Machine-learning estimates, not calculations

ML-HSE06 run on wurtzite GaN, P_Ga substitutional defect immediately neighbouring Ta at a site normally held by Ga (remark: shallow levels aren't counted) finished: transition level above valence band (+3/+2) = 1.87 eV
surrogate HSE06 run on ferroelectric orthorhombic HfO2, nearest-neighbour configuration of W occupying one Hf site and La on the Hf sublattice (remark: shallow levels aren't counted) finished: 0/-1 level, VBM-referenced = 3.69 eV
ML-HSE06 run on silicon, Ag occupying one Si site immediately neighbouring the N_i defect (remark: shallow levels aren't counted) finished: transition level above valence band (0/-1) = 0.78 eV
estimated HSE06 run on 2H-MoS2 in P63/mmc, Na on Mo's site next to Ti on Mo's site (remark: shallow levels aren't counted) finished: position of the -2/-3 level above the VBM = 1.13 eV
ML-predicted HSE06 run on α-quartz SiO2, nearest-neighbor pair of fluorine substituting for oxygen and beryllium replacing a silicon atom (remark: shallow levels aren't counted) finished: transition level above valence band (0/-1) = 1.52 eV
surrogate HSE06 run on anatase TiO2, nearest-neighbour pair of Y at a site normally held by Ti and one Fe atom in an interstitial position (remark: shallow levels aren't counted) finished: +2/+1 level relative to the VBM = 1.72 eV
surrogate HSE06 run on zinc-blende SiC, one Fe atom in an interstitial position next to the Re_Si substitutional defect (remark: shallow levels aren't counted) finished: +2/+1 level, VBM-referenced = 0.88 eV
ML-HSE06 run on Hf0.5Zr0.5O2 in hafnia's polar orthorhombic form, with Hf and Zr in alternate (001) planes, single Mn interstitial as a nearest neighbour of Ga on the Zr sublattice (remark: shallow levels aren't counted) finished: +5/+4 level relative to the VBM = 0.71 eV